Properties predicted by machine learning for materials that may not exist

According to ML-HSE06 + spin-orbit coupling, In0.9375Ga0.0625As/In0.0625Al0.9375As0.9375Sb0.0625 on GaAs(001) (remark: this method failed a lab check) has a conduction band step from In₀.₉₃₇₅Ga₀.₀₆₂₅As to In₀.₀₆₂₅Al₀.₉₃₇₅As₀.₉₃₇₅Sb₀.₀₆₂₅ of 0.76 eV.
According to ML-HSE06 + spin-orbit coupling, GaAs₁₋ₓPₓ (x = 0.0625)/AlₓGa₁₋ₓP (x = 0.3125) on a (001) Ge₀.₉Sn₀.₁ substrate (remark: this method failed a lab check) has a conduction band step from GaAs₀.₉₃₇₅P₀.₀₆₂₅ to Al₀.₃₁₂₅Ga₀.₆₈₇₅P of -0.04 eV.
According to ML-HSE06 + spin-orbit coupling, ZnS0.3125Te0.6875/Zn0.625Mg0.375S on Si(001) (remark: this method failed a lab check) has a conduction band step from ZnS₀.₃₁₂₅Te₀.₆₈₇₅ to Zn₀.₆₂₅Mg₀.₃₇₅S of 0.02 eV.
At the ML-HSE06 + spin-orbit coupling level, Al0.25Ga0.75As0.9375P0.0625/In0.0625Al0.4375Ga0.5As0.5Sb0.5 on GaAs(001) (remark: this method failed a lab check) shows a conduction band step from Al₀.₂₅Ga₀.₇₅As₀.₉₃₇₅P₀.₀₆₂₅ to In₀.₀₆₂₅Al₀.₄₃₇₅Ga₀.₅As₀.₅Sb₀.₅ of 0.07 eV.
At the ML-HSE06 + spin-orbit coupling level, Ge/Si₁₋ₓGeₓ (x = 0.34375) on a (110) Si₀.₂₅Ge₀.₇₅ substrate (remark: this method failed a lab check) shows a conduction band step from Ge to Si₀.₆₅₆₂₅Ge₀.₃₄₃₇₅ of -0.23 eV.
According to ML-HSE06 + spin-orbit coupling, GaAs/Zn₀.₅₆₂₅Cd₀.₃₁₂₅Mg₀.₁₂₅Se₀.₃₇₅Te₀.₆₂₅ on a (001) GaAs substrate (remark: this method failed a lab check) has a conduction band step from GaAs to Zn₀.₅₆₂₅Cd₀.₃₁₂₅Mg₀.₁₂₅Se₀.₃₇₅Te₀.₆₂₅ of 0.23 eV.
According to ML-HSE06 + spin-orbit coupling, In₀.₇₅Ga₀.₂₅As₀.₅₆₂₅P₀.₄₃₇₅/Si₁₋ₓGeₓ (x = 0.75) on a (001) InP substrate (remark: this method failed a lab check) has a conduction band step from In₀.₇₅Ga₀.₂₅As₀.₅₆₂₅P₀.₄₃₇₅ to Si₀.₂₅Ge₀.₇₅ of 0.09 eV.
At the ML-HSE06 + spin-orbit coupling level, In₀.₁₂₅Al₀.₃₇₅Ga₀.₅N/AlₓGa₁₋ₓN (x = 0.0625) on a (0001) Al₀.₉₃₇₅Ga₀.₀₆₂₅N substrate (remark: this method failed a lab check) shows a conduction band step from In₀.₁₂₅Al₀.₃₇₅Ga₀.₅N to Al₀.₀₆₂₅Ga₀.₉₃₇₅N of 0.08 eV.
According to ML-HSE06 + spin-orbit coupling, GaAs/ZnSe0.8125Te0.1875 on GaAs(001) (remark: this method failed a lab check) has a conduction band step from GaAs to ZnSe₀.₈₁₂₅Te₀.₁₈₇₅ of 0.15 eV.
According to ML-HSE06 + spin-orbit coupling, In₀.₈₇₅Al₀.₁₂₅As₀.₄₃₇₅Sb₀.₅₆₂₅/InAs₁₋ₓSbₓ (x = 0.125) on a (001) GaAs₀.₁₂₅Sb₀.₈₇₅ substrate (remark: this method failed a lab check) has a conduction band step from In₀.₈₇₅Al₀.₁₂₅As₀.₄₃₇₅Sb₀.₅₆₂₅ to InAs₀.₈₇₅Sb₀.₁₂₅ of -0.49 eV.
At the ML-HSE06 + spin-orbit coupling level, Ge/Ge on a (110) Si₀.₂₅Ge₀.₇₅ substrate (remark: this method failed a lab check) shows a conduction band step from the first layer to the second layer of -0.01 eV.
According to ML-HSE06 + spin-orbit coupling, InₓGa₁₋ₓAs (x = 0.75)/InP on a (001) GaAs substrate (remark: this method failed a lab check) has a conduction band step from In₀.₇₅Ga₀.₂₅As to InP of 0.39 eV.
At the ML-HSE06 + spin-orbit coupling level, In₀.₁₂₅Al₀.₃₇₅Ga₀.₅As/AlₓGa₁₋ₓSb (x = 0.625) on a (110) GaSb substrate (remark: this method failed a lab check) shows a conduction band step from In₀.₁₂₅Al₀.₃₇₅Ga₀.₅As to Al₀.₆₂₅Ga₀.₃₇₅Sb of 1.07 eV.
At the ML-HSE06 + spin-orbit coupling level, In0.8125Al0.1875P/In0.125Al0.75Ga0.125As0.625Sb0.375 on InP(110) (remark: this method failed a lab check) shows a conduction band step from In₀.₈₁₂₅Al₀.₁₈₇₅P to In₀.₁₂₅Al₀.₇₅Ga₀.₁₂₅As₀.₆₂₅Sb₀.₃₇₅ of 0.50 eV.
At the ML-HSE06 + spin-orbit coupling level, AlAs₁₋ₓPₓ (x = 0.5)/CdₓMg₁₋ₓS (x = 0.0625) on a (001) GaAs substrate (remark: this method failed a lab check) shows a conduction band step from AlAs₀.₅P₀.₅ to Cd₀.₀₆₂₅Mg₀.₉₃₇₅S of 0.34 eV.
According to ML-HSE06 + spin-orbit coupling, In₀.₁₈₇₅Al₀.₀₆₂₅Ga₀.₇₅Sb/In₀.₂₅Al₀.₃₁₂₅Ga₀.₄₃₇₅Sb on a (110) GaAs substrate (remark: this method failed a lab check) has a conduction band step from In₀.₁₈₇₅Al₀.₀₆₂₅Ga₀.₇₅Sb to In₀.₂₅Al₀.₃₁₂₅Ga₀.₄₃₇₅Sb of 0.06 eV.